ML-r²SCAN gives Mg2GaVO6 [R3] an estimated band-gap energy of 2.4 eV.
ML-r²SCAN predicts that TiRhSn$_5$ [P4/mmm, tetragonal] has an estimated band-gap energy of 0.0 eV.